| Crystal | Space group | Method | Modulus of rigidity (G) [GPa] |
|---|---|---|---|
| triclinic NiCs2P2Se6 | P-1, No. 2 | ML-r2SCAN+rVV10 | 9 |
| orthorhombic Al2RuLa5 | Pnma, No. 62 | ML-r2SCAN+rVV10 | 19 |
| ReCoPt2 | P4/mmm | ML-r2SCAN meta-GGA | 138 |
| trigonal Pb6SeS2O3 | P-31m, No. 162 | ML-r2SCAN meta-GGA | 24 |